Calculated results with some random noise added

In0.5Ga0.5As, with In and Ga in alternate (001) planes (the real alloy is mostly random), diffusing Mo interstitials in charge state +2, unpaired electrons: 2 | approximate HSE06 (remark: The search reached its limit of time before it had tried every likely hop, so a lower path is likelier than usual; If the spin changes on the way, to 4 unpaired electrons, the barrier in r2SCAN could be as low as 0.62 eV; If the spin changes on the way, to 4 unpaired electrons, the barrier in HSE06 could be as low as 0.62 eV) | rate-limiting migration barrier (within the (0 0 1) plane): 1.1 eV
litharge-type SnO, interstitial Sb with charge +1 | approximate HSE06 | migration enthalpy (within the (0 0 1) plane): 0.47 eV
BN (space group F-43m), Br_i, q = +1, zinc-blende | approximate HSE06 | rate-limiting migration barrier (in all three dimensions): 5.92 eV
TiO2, +6 state of mobile interstitial Mo, anatase | approximate HSE06 | energy barrier for diffusion (excluding formation) (in all three dimensions): 2.55 eV
In2O3 (space group Ia-3), interstitial Cl, q = +1, bixbyite | approximate r2SCAN | migration enthalpy (in all three dimensions): 1.49 eV
GeO2, P interstitial in charge state +5, rutile | approximate r2SCAN (remark: r2SCAN's barrier changed by +0.40 eV from the smaller supercell to the larger, so it may not be converged in the cell's size) | activation energy for migration (along [0 0 1]): 1.66 eV
WS2 (space group P63/mmc), migration of interstitial C, bulk 2H, charge 0 | approximate r2SCAN | migration barrier (within the (0 0 1) plane): 2.33 eV
zinc-blende GaAs, Au interstitial with charge +1 | approximate r2SCAN | migration barrier (in all three dimensions): 0.36 eV
Al2O3 (space group C2/m), migration of interstitial phosphorus, θ-phase, charge -1 | approximate r2SCAN (remark: The lowest form's or the saddle's largest moves, in the smaller cell and then in HSE06, add up to over 0.8 Å, so HSE06's value is less sure) | activation energy for migration (along [0 1 0]): 0.9 eV
Y2O3, C_int in the +4 charge state, bixbyite | approximate HSE06 | migration barrier (in all three dimensions): 2.29 eV
fcc Al, interstitial B | approximate r2SCAN | rate-limiting migration barrier (in all three dimensions): 1.11 eV
SiC (space group P63mc), interstitial Ru atoms with charge +2, 4H | approximate HSE06 | migration barrier (within the (0 0 1) plane): 3.48 eV